Output of a DFT surrogate for possibly hypothetical materials (not first-principles results)

ML-HSE06 hybrid DFT predicts that N at the As position in As2S2Se in P2_1/c, #14 (remark: further charges may be stable) has a transition level ε(0/+1) measured from the VBM of 0.19 eV. ML-DD-RSH-CAM gives F at the O position in barium bismuth oxide Ba4Bi2O in I4mm, #107 (remark: further charges may be stable) a transition level ε(0/+1) measured from the VBM of 1.15 eV. ML-HSE06 hybrid DFT gives Cl at the O position in layered perovskite Ca3O7Ti2 (remark: further charges may be stable) a transition level ε(0/+1) measured from the VBM of 4.09 eV. ML-DD-RSH-CAM predicts that a N antisite on the Ga site in zinc indium gallium nitride Zn3In2Ga3N7 in Pmc2_1, #26 (remark: further charges may be stable) has a transition level ε(0/+1) measured from the VBM of 1.34 eV. ML-DD-RSH-CAM predicts that H at an interstitial site in platinum tin oxide PtSn7O16 in Immm, #71 (remark: further charges may be stable) has a transition level ε(0/+1) measured from the VBM of 3.62 eV. ML-HSE06 hybrid DFT gives Al on Zn's site in CdZnO2 in Pna21 (remark: further charges may be stable) a transition level ε(0/+1) measured from the VBM of 1.58 eV. ML-DD-RSH-CAM gives F at the S position in BPS4 (boron thiophosphate) in I222, #23 (remark: further charges may be stable) a transition level ε(0/+1) measured from the VBM of 1.48 eV. ML-HSE06 hybrid DFT predicts that Mg at the Ca position in calcium scandium arsenide Ca3ScAs3 in Cmce, #64 (remark: further charges may be stable) has a transition level ε(0/+1) measured from the VBM of 0.01 eV. ML-HSE06 hybrid DFT predicts that a S antisite on the Cd site in cadmium barium sulfide Cd4BaS5 in R3m, #160 (remark: further charges may be stable) has a transition level ε(0/+1) measured from the VBM of 0.62 eV. ML-HSE06 hybrid DFT predicts that Y at the Hg position in mercury zinc selenide HgZn2Se3 in Cc, #9 (remark: further charges may be stable) has a transition level ε(0/+1) measured from the VBM of 1.43 eV. ML-r²SCAN+rVV10 with HSE06 band edges predicts that Mg at the Cu position in BaCuScSeTe2 in Cmcm, #63 (remark: further charges may be stable) has a transition level ε(0/+1) measured from the VBM of 0.98 eV. ML-r²SCAN with HSE06 band edges gives Cl at the O position in titanium niobium oxide TiNb3O6 in R-3, #148 (remark: further charges may be stable) a transition level ε(0/+1) measured from the VBM of 1.07 eV. ML-r²SCAN with HSE06 band edges predicts that a P vacancy defect in Ba3P14Si8 in P2_1/c, #14 (remark: further charges may be stable) has a transition level ε(0/+1) measured from the VBM of 0.90 eV. ML-DD-RSH-CAM gives N at the S position in thallium strontium sulfide Tl2SrS2 in R-3m, #166 (remark: further charges may be stable) a transition level ε(0/+1) measured from the VBM of 0.22 eV. ML-DD-RSH-CAM gives a F vacancy defect in BrF5 (bromine pentafluoride) in Pnma, #62 (remark: further charges may be stable) a transition level ε(0/+1) measured from the VBM of 4.25 eV. ML-DD-RSH-CAM predicts that H at an interstitial site in cesium aluminum telluride CsAlTe2 in C2/c, #15 (remark: further charges may be stable) has a transition level ε(0/+1) measured from the VBM of 1.60 eV. ML-r²SCAN with HSE06 band edges predicts that Ga at the Ge position in Ca2GeMg2Si in P4mm, #99 (remark: further charges may be stable) has a transition level ε(0/+1) measured from the VBM of 0.01 eV. ML-HSE06 hybrid DFT gives Si at the In position in ordered Al0.75In1.25O3 in Ia-3d, #230 (remark: further charges may be stable) a transition level ε(0/+1) measured from the VBM of 3.58 eV. ML-DD-RSH-CAM predicts that interstitial H in CuSCN in P63mc (remark: further charges may be stable) has a transition level ε(0/+1) measured from the VBM of 1.05 eV. ML-r²SCAN with HSE06 band edges gives P on C's site in Al5C3N in P63mc (remark: further charges may be stable) a transition level ε(0/+1) measured from the VBM of 1.66 eV. ML-r²SCAN with HSE06 band edges predicts that Sc at the Cu position in CuGaSe2 (copper gallium selenide) in I-42d, #122 (remark: further charges may be stable) has a transition level ε(0/+1) measured from the VBM of 1.26 eV. ML-HSE06 hybrid DFT predicts that a Se antisite on the Ga site in CaGa2Se4 (calcium selenogallate) in Fddd, #70 (remark: further charges may be stable) has a transition level ε(0/+1) measured from the VBM of 1.14 eV. ML-r²SCAN+rVV10 with HSE06 band edges gives an O vacancy defect in Cu4O9P2 in P-1, #2 (remark: further charges may be stable) a transition level ε(0/+1) measured from the VBM of 1.88 eV. ML-DD-RSH-CAM gives the Be self-interstitial in magnesium beryllium selenide MgBe2Se3 in Fdd2, #43 (remark: further charges may be stable) a transition level ε(0/+1) measured from the VBM of 3.09 eV.